A fitted model's guesses for materials that may not exist (not simulated directly)

When SrNpSmInO6 [P21] is calculated with ML-r2SCAN+rVV10, without spin-orbit coupling, averaged at 300 K, over all directions, the mean hole mass is 13.7 mₑ. When GaAsS4 [C2/m] is calculated with ML-r2SCAN+rVV10, the hole mass is 0.87 m_e. We ran ML-r2SCAN+rVV10 on Nd4TeSe5 [P21/m] and found that its hole mass is 0.61 m_e. When BiSbSeCl [R3̄m, rhombohedral] is calculated with ML-r2SCAN+rVV10, the hole mass is 0.68 m_e. When AlP₆N₁₁ [C2/m, monoclinic] is calculated with ML-r2SCAN+rVV10, the hole mass is 1.77 m_e. We ran ML-r2SCAN+rVV10 on BaSr5O6 [C2/m] and found that its hole mass is 1.57 m_e. When C₁₂H₈Cl₂N₂O₂Os [Pc, monoclinic] is calculated with ML-r2SCAN+rVV10, the hole mass is 11.6 m_e. We ran ML-r2SCAN+rVV10 on VRe₂O₈ [C2/m, monoclinic] and found that its hole mass is 2.21 m_e. When Cd4BeS5 [R3m] is calculated with ML-HSE06 with spin-orbit coupling where it matters, averaged at 300 K, over all directions, the mean hole mass in HSE06 is 1.00 mₑ. We ran ML-r2SCAN+rVV10 on LiAu₂F₁₂ [P1̄, triclinic] and found that its hole mass is 13.8 m_e. We ran ML-r2SCAN meta-GGA on LiSiSbO₅ [C2/m, monoclinic] and found that its hole mass is 3.01 m_e. We ran ML-r2SCAN+rVV10 on C₈H₁₄Cl₂N₁₀ [P1̄, triclinic] and found that its hole mass is 7.4 m_e.